Throughout this document, values are a machine-learned model's estimates of what the named functional would produce, not calculations or measurements. Some random noise has been added.

Next is an arsenic atom occupying an aluminum lattice site paired with a hydrogen atom occupying an oxygen lattice site in rhombohedral LAO (No. 167), where ML-HSE06 puts the binding energy of the complex for neutral pair from neutral constituents (positive = bound) at 3.6 eV.
The ML-HSE06 result for the E_b (positive means attraction) for neutral pair from neutral constituents of the Ga-Nb pair (Ga_{La}–Nb_{La}) in rhombohedral lanthanum aluminium oxide (R-3c) is about 1.3 eV.
The short answer is that the ML-HSE06 binding energy (positive if they attract) (between neutral defects) for the Ni interstitial complexed with the S interstitial in 4H-SiC (P6₃mc, No. 186) is 1.7 eV.
Based on ML-HSE06, the pair binding energy for neutral defects (> 0 is attractive) for the complex formed by Mo at an interstitial site and Nb at an interstitial site in CuAu-I ordered In<sub>0.5</sub>Ga<sub>0.5</sub>As (ordered alloy structure) is estimated at about 2.6 eV.
